Estimated by a model fitted to DFT

[surrogate r2SCAN+rVV10] FeNi₃(100) [Pm-3m]/YSi₂(101) [I4₁/amd] interface: work per unit area to separate the interface into two free surfaces = 4.1 J m⁻²
[surrogate r2SCAN+rVV10] Sb₂Te₃(0001) [R-3m]/AlSb(111)A [F-43m] interface: work per unit area to separate the interface into two free surfaces = 0.55 J m⁻²
[surrogate r2SCAN+rVV10] Co(111) [Fm-3m]/Co₂Si(101) [Pnma] interface: work per unit area to separate the interface into two free surfaces = 4.56 J m⁻²
[surrogate r2SCAN+rVV10] I4/mmm Sr2ZnN2(001) on P-4m2 InGaP2(112) [zincblende (110)]: work per unit area to separate the interface into two free surfaces = 0.58 J m⁻²
[surrogate r2SCAN+rVV10] Ta₃B₂(100) [P4/mbm]/Fe₃Si(100) [Fm-3m] interface: work per unit area to separate the interface into two free surfaces = 5.81 J m⁻²
[surrogate r2SCAN+rVV10] CuPd(110) bonded to Zr-ended aluminium diboride-type ZrB₂(0001) (remark: this method has passed no lab check, and failed one on pairs that react): reversible work per unit area to separate the interface into two free surfaces = 4.63 J m⁻²
[surrogate r2SCAN+rVV10] C2/m NbSb2(10-1) on P21/c MoO2(10-1): work per unit area to separate the interface into two free surfaces = 1.08 J m⁻²
[surrogate r2SCAN+rVV10] PtCoO₂(11-20) [R-3m]/RbHoSe₂(10-14) [R-3m] interface (remark: this method failed a lab check: work of separation): work per unit area to separate the interface into two free surfaces = 1.19 J m⁻²
[surrogate r2SCAN+rVV10] LaRh(010) [Cmcm]/NaF(100) [Fm-3m] interface (remark: this method failed a lab check: work of separation): work per unit area to separate the interface into two free surfaces = 0.44 J m⁻²
[surrogate r2SCAN+rVV10] HfC(100) [Fm-3m]/Nd₂O₃(0001) [P-3m1] interface (remark: this method failed a lab check: work of separation): work per unit area to separate the interface into two free surfaces = 1.37 J m⁻²
[surrogate r2SCAN+rVV10] Ti(0001) [P6₃/mmc]/VIr₃(111) [Pm-3m] interface: work per unit area to separate the interface into two free surfaces = 5.8 J m⁻²
[surrogate r2SCAN+rVV10] YSi₂(101) [I4₁/amd]/Ru(0001) [P6₃/mmc] interface: work per unit area to separate the interface into two free surfaces = 3.97 J m⁻²
[surrogate r2SCAN+rVV10] CdSe(0001)B [P6₃mc]/BN(0001) [P6₃/mmc] interface: work per unit area to separate the interface into two free surfaces = 0.28 J m⁻²
[surrogate r2SCAN+rVV10] Si₂N₂O(110) [Cmc2₁]/Na₂PtO₂(011) [Immm] interface: work per unit area to separate the interface into two free surfaces = 1.71 J m⁻²
[surrogate r2SCAN+rVV10] Ta₂B(211) [I4/mcm]/Cu₂GeTe₃(010) [Imm2] interface: work per unit area to separate the interface into two free surfaces = 2.33 J m⁻²
[surrogate r2SCAN+rVV10] Zr(0001) [P6₃/mmc]/NiMnSb(111) [F-43m] interface: work per unit area to separate the interface into two free surfaces = 3.36 J m⁻²
[surrogate r2SCAN+rVV10] Ca₃SnO(110) [Pm-3m]/Li₂AgSb(110) [F-43m] interface: work per unit area to separate the interface into two free surfaces = 1.03 J m⁻²
[surrogate r2SCAN+rVV10] Rh(111) [Fm-3m]/Mn₂Au(001) [I4/mmm] interface: work per unit area to separate the interface into two free surfaces = 4.36 J m⁻²
[surrogate r2SCAN+rVV10] TiC(100) [Fm-3m]/Tm₂O₂S(0001) [P-3m1] interface (remark: this method failed a lab check: work of separation): work per unit area to separate the interface into two free surfaces = 1.38 J m⁻²
[surrogate r2SCAN+rVV10] ScNi₂(110) [Fd-3m]/Li₃NbO₄(110) [I-43m] interface (remark: this method failed a lab check: work of separation): work per unit area to separate the interface into two free surfaces = 1.7 J m⁻²
[surrogate r2SCAN+rVV10] Rh(111) on LaInO3(100) (orthorhombic perovskite structure) (remark: this method failed a lab check: a work of adhesion's change between two substrates): reversible work per unit area to separate the interface into two free surfaces = 1.87 J m⁻²
[surrogate r2SCAN+rVV10] Cs(110) [Im-3m]/Nb(110) [Im-3m] interface: work per unit area to separate the interface into two free surfaces = 0.71 J m⁻²
[surrogate r2SCAN+rVV10] Sr₃SnO(100) [Pm-3m]/InF₃(10-14) [R-3c] interface (remark: this method failed a lab check: work of separation): work per unit area to separate the interface into two free surfaces = 3.01 J m⁻²
[surrogate r2SCAN+rVV10] C(0001) [P6₃/mmc]/RbLuSe₂(0001) [R-3m] interface (remark: this method failed a lab check: work of separation): work per unit area to separate the interface into two free surfaces = 0.23 J m⁻²